{"formula": "Lu15AlO16Se8", "sg": "Cm", "xc": "ML-r2SCAN", "me* [m_e]": 0.7}
{"formula": "C20H15BrO3S", "sg": "P21", "xc": "ML-r2SCAN+rVV10", "me* [m_e]": 8}
{"formula": "Na6Ca3U2O12 (sodium calcium uranium oxide)", "sg": "C2", "xc": "ML-r2SCAN", "me* [m_e]": 38}
{"formula": "NaBaScCl6 (sodium barium scandium chloride)", "sg": "P-31c", "xc": "ML-r2SCAN+rVV10", "me* [m_e]": 22}
{"formula": "C32H36I2N4", "sg": "P-1", "xc": "ML-r2SCAN+rVV10", "me* [m_e]": 6}
{"formula": "TlSr2ReN4 (thallium strontium rhenium nitride)", "sg": "P21/m", "xc": "ML-r2SCAN", "me* [m_e]": 0.9}
{"formula": "Ba3Sc2Bi4", "sg": "C2/m", "xc": "ML-r2SCAN+rVV10", "me* [m_e]": 1.7}
{"formula": "Li6Mg3Ga2FeO12", "sg": "Cmc21", "xc": "ML-r2SCAN+U", "me* [m_e]": 11}
{"formula": "Ra4Se3S", "sg": "C2", "xc": "ML-r2SCAN+rVV10", "me* [m_e]": 0.4}
{"formula": "C19Li14N2O4", "sg": "P-1", "xc": "ML-r2SCAN+rVV10", "me* [m_e]": 1.7}
{"formula": "MgCdTeS", "sg": "I212121", "xc": "ML-r2SCAN+rVV10", "me* [m_e]": 0.20}
{"formula": "BeSiHSF3", "sg": "P4/mmm", "xc": "ML-r2SCAN+rVV10", "me* [m_e]": 0.7}
{"formula": "KAlTaO3F3", "sg": "Ima2", "xc": "ML-r2SCAN", "me* [m_e]": 4}
{"formula": "C13H13AgN4O3S", "sg": "P-1", "xc": "ML-r2SCAN+rVV10", "me* [m_e]": 6}
{"formula": "Sr2CeF8 (strontium cerium fluoride)", "sg": "C2/m", "xc": "ML-r2SCAN", "me* [m_e]": 43}
{"formula": "stillwellite-type SrBAsO5", "xc": "ML-r2SCAN", "me* [m_e]": 0.5}